Values estimated by a neural network (not first-principles results)

Calculations on the crystalline trinickel aluminide/a-Al2O3 interface, interfacial oxygen 4.5 nm⁻² with ML-r2SCAN meta-GGA (remark: a learned potential made the glass; this method failed a lab check) yield an effective work function of 5.23 eV.

With ML-r²SCAN+rVV10, we obtain for a Zn2Ir4Ta3Sb3(110) slab (P-43m, cubic) an ionization energy of 4.49 eV.

Calculations on Mo(110) on ZnTiO3(10−14) (ilmenite structure) with ML-r²SCAN+rVV10 with HSE06 band edges yield an electron barrier of 1.12 eV.

With ML-r²SCAN+rVV10 with HSE06 band edges, we obtain for the titanium nitride (100) [Fm-3m]/disilicon dinitride oxide (010) [Cmc21] contact, coincidence cell 4 (remark: this method failed a lab check) an electron barrier of 3.81 eV.

Calculations on LaSb3Te3Se3 (R-3, rhombohedral) with ML-HSE06 hybrid DFT yield an estimated band gap of 1.15 eV.

Calculations on titanium trialuminide (001) [I4/mmm] grown on ruthenium diphosphide (101) [Pnnm] with ML-r²SCAN+rVV10 (remark: this method failed a lab check) yield a work of separation of 3.86 J/m².

With ML-r²SCAN with HSE06 band edges, we obtain for a Hf3Si2 contact to InAlP2(001) (remark: this method failed a lab check) an electron barrier of 1.04 eV.

Calculations on the AuLa/a-Al2O3 interface with ML-r2SCAN meta-GGA (remark: a learned potential made the glass; this method failed a lab check) yield an effective work function of 3.43 eV.

With ML-r²SCAN+rVV10, we obtain for bismuth(0001) on a calcium stannate (001) substrate (remark: this method failed a lab check) a work of separation of 0.46 J/m².

Calculations on HoMg(100) [Pm-3m] grown on copper(100) [Fm-3m] with ML-r²SCAN+rVV10 (remark: this method failed a lab check) yield a work of separation of 2.83 J/m².

Calculations on RhMn3N (P-4m2, tetragonal) with ML-r2SCAN meta-GGA yield a mean linear thermal expansion at 300 K of 10.2 ppm/K.

Calculations on amorphous Ti40P32B28 oxide with ML-r2SCAN meta-GGA (remark: a learned potential made the glass) yield a static dielectric constant of 9.5.

Calculations on the junction between strontium zirconate and LaAl0.75In0.25O3 on YInO3(001) with an ML model of a dielectric-dependent hybrid + SOC (remark: this method failed a lab check) yield a hole barrier from the first layer into the second of -0.49 eV.

With ML-r2SCAN meta-GGA, we obtain for Rh2CsP2 (I4/mmm, tetragonal) an estimated band gap of 0.00 eV.

With ML-r2SCAN meta-GGA, we obtain for Pt3Nb13 (P4/mnc, tetragonal) a bulk modulus of 206 GPa.

Calculations on the barium oxide (100) [Fm-3m]/SiGe(110) [F-43m] heterointerface with ML-r²SCAN+rVV10 with HSE06 band edges yield a valence offset (film less substrate) of -1.60 eV.

With ML-r2SCAN meta-GGA, we obtain for amorphous Si60Sc40 oxynitride with 18% N (remark: a learned potential made the glass) a formation energy of -2.83 eV/atom.

Calculations on PbO (P63/mmc, hexagonal) with ML-r²SCAN, quasi-harmonic to first order yield a mean linear thermal expansion at 300 K by r2SCAN of 17.7 10⁻⁶/K.

With ML-HSE06 hybrid DFT, we obtain for BP4O7N3 (Cc, monoclinic) an estimated band gap of 7.37 eV.

With ML-r2SCAN meta-GGA, we obtain for melt-quenched amorphous (MgO)0.678(Al2O3)0.17(SiO2)0.152 (remark: a learned potential made the glass) a formation energy of -2.95 eV/atom.

Calculations on Fm-3m ScN(100) on Pnma Co2Si(001) with ML-r²SCAN+rVV10 (remark: this method failed a lab check) yield a work of separation of 2.09 J/m².

Calculations on AuSr3NaO6 (R-3c, rhombohedral) with ML-r2SCAN meta-GGA yield a hole mass of 3.03 m_e.

With ML-r2SCAN meta-GGA, we obtain for InRbSi7Po6Te6 (P41, tetragonal) (temperature: 300) a mean lattice thermal conductivity with one isotope of each element at 300 K by the Boltzmann equation in r2SCAN of 0.271 W/(m K).

With ML-DD-RSH-CAM, we obtain for a nitrogen vacancy in GaBN2 (P21, monoclinic) (remark: further charges may be stable) a transition level above valence band (0/-1) of 4.11 eV.

With ML-r²SCAN+rVV10, we obtain for Ga2MgEuGe3 (R-3m, rhombohedral) a formation energy of -0.37 eV/atom.

With an ML model of a dielectric-dependent hybrid + SOC, we obtain for the junction between KTa0.75Nb0.25O3 and lead zirconate on AgTaO3(001) (remark: this method failed a lab check) a hole barrier from the first layer into the second of -1.04 eV.

Calculations on PuTl3Rb2O6 (C2/m, monoclinic) (at T = 300 K) with ML-r²SCAN+U yield an isotopically pure lattice thermal conductivity of 1.07 W/(m K).

With an ML model of a dielectric-dependent hybrid + SOC, we obtain for the junction between PbSn0.5Ti0.5O3 and PbZr0.25Ge0.75O3 on KSbO3(001) (remark: this method failed a lab check) a hole barrier from the first layer into the second of 0.05 eV.

Calculations on a neutral tellurium vacancy in VCuRb2Te2Se2 (C2/c, monoclinic) (Te-rich limit) with ML-r2SCAN meta-GGA yield a formation energy of 2.27 eV.

Calculations on a Ga4K5(131) slab (C2/m, monoclinic) with ML-r²SCAN+rVV10 yield a surface energy of 0.29 J/m2.

Calculations on ZrAg2Cs2O4 (Cmce, orthorhombic) with ML-HSE06 hybrid DFT yield an estimated band gap of 3.57 eV.

With ML-r2SCAN meta-GGA, we obtain for ScTi2AlIn6Sn8 (R3m) an estimated band gap of 0.00 eV.